Fr₃BiF₆ (P2₁/c) / ML-r2SCAN shifted to the HSE06 gap + spin-orbit coupling / refractive index at 589 nm 1.6
C22H15ClN2 (Pnma) / ML-r2SCAN + spin-orbit coupling / hole-band spin splitting 0.0 meV
ZnAlSe₂ (P4̄m2) / ML-r2SCAN+rVV10 and r2SCAN / maximum thickness-mode electromechanical coupling coefficient k_t² 0.1 %
ZnAlGaSe4 (I-4) / ML-r2SCAN+rVV10 and r2SCAN / maximum thickness-mode electromechanical coupling coefficient k_t² 0.1 %
Mg₃Pd₂ (R3̄) / ML-DFT (r2SCAN) / real dielectric function ε1(633 nm) -12
NaMg₂GaF₈ (Cmmm) / ML-DFT (r2SCAN) / hole density-of-states effective mass 13 m₀
Pt₂RhMg (P4/mmm) / ML-DFT (r2SCAN) / mean imaginary part of the interband dielectric function from 800 to 2500 nm 54
ScHfInGa (P4mm) / ML-DFT (r2SCAN) / elastic constant C44 70 GPa
Ca5Ga4Co6P12Ru18 (P4/mmm) / ML-DFT (r2SCAN) / interband part of Im ε(ω) at a photon energy of 1.5 eV 23
C₁₅H₁₇N₅S₂ (P1̄) / ML-r2SCAN+rVV10 shifted to the HSE06 gap / birefringence Δn at long wavelengths 0.4
Er₈Zn₃In₉Ru₄ (Amm2) / ML-DFT (r2SCAN) (remark: 4f moments left out) / net spin moment 0.00 μB per atom
Ta₉Ni₈AuGa₂As₇ (I4̄m2) / ML-DFT (r2SCAN) / crystal binding energy relative to isolated atoms 5.6 eV per atom